Estimated by a model fitted to DFT

Q: What does ML-estimated r²SCAN+rVV10 give for FeAl₃Si₂(100) covered by InTe(100)?
A: The work of separation (WoS) is 0.8 J/m2.

Q: What does ML-estimated r²SCAN+rVV10 give for P42/mnm TaO2(100) on Cmc21 Ag5SbS4(010) (remark: this method failed a lab check: work of separation)?
A: The work of separation (WoS) is 0.6 J/m2.

Q: What does ML-estimated r²SCAN+rVV10 give for SrBiO₃(010) covered by TiRu(110) (remark: this method failed a lab check: work of separation)?
A: The work of separation (WoS) is 4.3 J/m2.

Task: estimate the ML-estimated r²SCAN+rVV10 result for GaF₃(101̄4) covered by CuBSe₂(110).
Answer: work of separation (WoS) 0.7 J/m2

Q: What does ML-estimated r²SCAN+rVV10 give for FeAs₂(001) covered by Mo(110) (remark: this method failed a lab check: work of separation)?
A: The work of separation (WoS) is 3.7 J/m2.

Q: What does ML-estimated r²SCAN+rVV10 give for NbB₂(101̄1) covered by BaNb₄O₆(001)?
A: The work of separation (WoS) is 1.5 J/m2.

Task: estimate the ML-estimated r²SCAN+rVV10 result for Re(0001) deposited on LaB₆(111) (calcium hexaboride type) (remark: this method has passed no lab check, and failed one on pairs that react).
Answer: interfacial cleavage energy 3.1 J/m2

Task: estimate the ML-estimated r²SCAN+rVV10 result for Ca(111) deposited on BaF₂(110) (fluorite type) (remark: this method failed a lab check: a work of adhesion's change between two substrates).
Answer: interfacial cleavage energy 0.6 J/m2

Q: What does ML-estimated r²SCAN+rVV10 give for Ir(111) deposited on BeAl₂O₄(100) (olivine type) (remark: this method failed a lab check: a work of adhesion's change between two substrates)?
A: The interfacial cleavage energy is 1.5 J/m2.

Task: estimate the ML-estimated r²SCAN+rVV10 result for Nb₂Se₉(010) covered by LaCu₂(101̄1) (remark: this method failed a lab check: work of separation).
Answer: work of separation (WoS) 2 J/m2

Task: estimate the ML-estimated r²SCAN+rVV10 result for PrH₂(110) covered by VN(100).
Answer: work of separation (WoS) 1.6 J/m2

Q: What does ML-estimated r²SCAN+rVV10 give for P63/mmc Ti(10-11) on P63/mmc Lu(0001)?
A: The work of separation (WoS) is 3.2 J/m2.